Estimates for ideal, clean interfaces

According to ML-estimated r2SCAN+rVV10, Pnma Co2Si(101) on P42/mnm MoO2(100) has a work per unit area to separate the interface into two free surfaces of 1.9 J/m^2.

At the ML-estimated r2SCAN+rVV10 level, tetragonal Sn (110) on hexagonal NbN (10-10) shows a work per unit area to separate the interface into two free surfaces of 1.1 J/m^2.